Surrogate-model predictions

At the ML-estimated r2SCAN+rVV10 level, Fm-3m Ir(110) on P4/mmm TaRu(101) shows an interfacial work of separation of 5.92 J m-2.

According to ML-estimated r2SCAN+rVV10, Pb(001) on MoN(0001) (δ-MoN structure) (remark: this method has passed no lab check, and failed one on pairs that react) has an interfacial work of separation of 1.4 J m-2.

According to ML-estimated r2SCAN+rVV10, P4/mmm MnGa(001) on Pnma LaInO3(100) (remark: this method failed a lab check: work of separation) has an interfacial work of separation of 2.25 J m-2.

According to ML-estimated r2SCAN+rVV10, I4/m Nb5Te4(100) on Pnnm Pd2B(010) has an interfacial work of separation of 0.9 J m-2.

According to ML-estimated r2SCAN+rVV10, Th (100)/FeSi (100) (remark: this method failed a lab check: work of separation) has an interfacial work of separation of 3.77 J m-2.

At the ML-estimated r2SCAN+rVV10 level, Fm-3m VN(100) on Cmcm NiB(010) shows an interfacial work of separation of 2.68 J m-2.

At the ML-estimated r2SCAN+rVV10 level, R-3m B13C2(0001) on P4/mmm Sr2Nb5O9(001) shows an interfacial work of separation of 1.55 J m-2.

At the ML-estimated r2SCAN+rVV10 level, TiB₂ (101̄1)/cubic CdSe (111)A (remark: this method failed a lab check: work of separation) shows an interfacial work of separation of 1.17 J m-2.